Learned estimates of DFT results for real and hypothetical materials:

crystal & space group & theory & smallest principal value of unscreened ħω_p [eV] \\
\hline
monoclinic Zr₂TaAs₂ & Cc & ML-r²SCAN & 2.2 \\
orthorhombic Al₅Ta₂Ca & Immm & ML-r²SCAN & 3.1 \\
tetragonal CuPd₂Ni & P4/mmm & ML-r²SCAN & 5.8 \\
tetragonal Cu₂SrAs₂ & P4/nmm & ML-r²SCAN & 2.3 \\
tetragonal Nb₃Ta₄Zr & P4/mmm & ML-r²SCAN & 6.4 \\
Zn2Si & Cmcm & ML-r²SCAN & 5.5 \\
tetragonal Pd₄GaAl₂Mn₂Y₃ & P4/mmm & ML-r²SCAN & 2.5 \\
tetragonal WRu₄Hf₃Y₂₄ & P4/mmm & ML-r²SCAN & 1.5 \\